Machine-learned estimates follow: all values approximate what the named method would give, and none is a calculation or measurement. Some random noise has been added.

For an interstitial hydrogen atom neighboring an interstitial nitrogen atom in cubic calcium fluoride, the E_b for neutral defects (energy cost of separating the pair) at the ML-HSE level of theory is 6.4 eV.
When the Cu_{i}-As_{O} complex in rutile SnO2 is treated with ML-HSE, the binding energy (positive if they attract) (between neutral defects) is 1.60 eV.
If ML-HSE is used for a Hf interstitial defect adjacent to a vanadium interstitial defect in zircon (ZrSiO₄), the resulting E_bind for neutral defects (isolated defects minus complex) is 0.4 eV.
Method: ML-HSE; property: neutral-state binding energy; structure: the chromium adatom with the hafnium adatom as its nearest neighbour in 1L WS2; value: about 3.1 eV.
Evaluating the binding energy of the complex (energy cost of separating the pair) for neutral pair from neutral constituents for a pair made of bromine substituting for oxygen and gold substituting for germanium (BrO–AuGe) in α-quartz germanium(IV) oxide with ML-HSE gives 5.0 eV.
According to ML-HSE, the association energy (neutral defects, positive = bound) for Au on the Ca site neighboring H on the F site in cubic CaF2 equals 2.39 eV.
For an adsorbed silver atom and the chromium-on-Mo substitution in adjacent positions in the 1L MoSe2 lattice, the neutral binding energy (referenced to the two isolated neutral defects, positive if pairing is favoured) at the ML-HSE level of theory is 1.21 eV.
Result for the P-C pair (P_S–C_i) in zinc blende ZnS (No. 216), ML-HSE level, pair binding energy (> 0 is attractive) for neutral pair from neutral constituents: 2.68 eV.
